Surrogate-model predictions

NiB(010) on HfPdSn(100) was studied in estimated r2SCAN+rVV10 (remark: this method failed a lab check: work of separation), where its separation work equals 2.55 J/m2.